Estimates for ideal, clean interfaces

Compound & Theory & Remark & W$_{sep}$ [J m-2] \\
\hline
film of NaCl-type ThGe (100) on orthorhombic NiGe (011) & estimated r2SCAN+rVV10 & - & 1.93 \\
film of cubic AgCl (100) on cubic ScAuSn (110) & estimated r2SCAN+rVV10 & - & 1.35 \\
I4/mmm NbGa3(001) on P42/n Zr3Si(100) & estimated r2SCAN+rVV10 & - & 3.35 \\
Pm-3m CuAu3(111) on Cmc21 Ge2ON2(100) & estimated r2SCAN+rVV10 & this method failed a lab check: work of separation & 2.24 \\
Nb (110)/FeB-structured TiB (210) stack & estimated r2SCAN+rVV10 & this method has passed no lab check, and failed one on pairs that react & 4.37 \\
film of cubic YPt$_{3}$ (100) on β-YSF (0001) & estimated r2SCAN+rVV10 & this method failed a lab check: work of separation & 1.36 \\
Sr(111) on V-ended VB2(0001) (aluminium diboride structure) & estimated r2SCAN+rVV10 & this method has passed no lab check, and failed one on pairs that react & 1.89 \\
film of orthorhombic PtSi (101) on hexagonal HfB$_{2}$ (11$\bar{2}$0) & estimated r2SCAN+rVV10 & - & 3.59 \\
film of cubic Ca (100) on rhombohedral NaYS$_{2}$ (10$\bar{1}$4) & estimated r2SCAN+rVV10 & this method failed a lab check: work of separation & 0.99 \\
film of rutile RuO$_{2}$ (101) on cubic LiZn (111) & estimated r2SCAN+rVV10 & - & 2.2 \\
Pm-3m Ti3AlN(110) on I4/mmm VNi3(001) & estimated r2SCAN+rVV10 & - & 4.55 \\
film of hexagonal MoC (11$\bar{2}$0) on rhombohedral As (0001) & estimated r2SCAN+rVV10 & - & 1.65 \\
Pm-3m Ba3SnO(100) on R-3m KNdS2(10-14) & estimated r2SCAN+rVV10 & this method failed a lab check: work of separation & 0.75 \\
I4/mmm Y2BiO2(001) on Fm-3m CaF2(111) & estimated r2SCAN+rVV10 & this method failed a lab check: work of separation & 0.71 \\
film of M'-GdTaO$_{4}$ (001) on hexagonal WSe$_{2}$ (0001) & estimated r2SCAN+rVV10 & - & 0.31 \\
film of orthorhombic Cu$_{2}$GeTe$_{3}$ (010) on spinel ZnRh$_{2}$O$_{4}$ (110) & estimated r2SCAN+rVV10 & this method failed a lab check: work of separation & 1.42 \\
CuPd (110)/FeB-structured ZrSi (111) stack & estimated r2SCAN+rVV10 & this method has passed no lab check, and failed one on pairs that react & 3.45 \\
film of monoclinic TaSb$_{2}$ (20$\bar{1}$) on orthorhombic IrSi (011) & estimated r2SCAN+rVV10 & - & 1.75 \\
film of stannite Cu$_{2}$CdGeTe$_{4}$ (110) on cubic GaSb (110) & estimated r2SCAN+rVV10 & - & 0.73 \\
film of tetragonal Ba$_{2}$ZrO$_{4}$ (001) on rhombohedral Sr$_{2}$NI (0001) & estimated r2SCAN+rVV10 & - & 0.21 \\
Co(0001) on LiYF4(112) (scheelite structure) & estimated r2SCAN+rVV10 & this method failed a lab check: a work of adhesion's change between two substrates & 0.57 \\
La (111)/anti-CdI2-structured Ta$_{2}$C (0001) stack & estimated r2SCAN+rVV10 & this method has passed no lab check, and failed one on pairs that react & 3.06 \\
film of cubic FeS$_{2}$ (100) on kesterite Cu$_{2}$ZnSnS$_{4}$ (001) & estimated r2SCAN+rVV10 & - & 0.93 \\
film of cubic ZnSe (111)A on trigonal La$_{2}$O$_{2}$S (0001) & estimated r2SCAN+rVV10 & - & 0.89 \\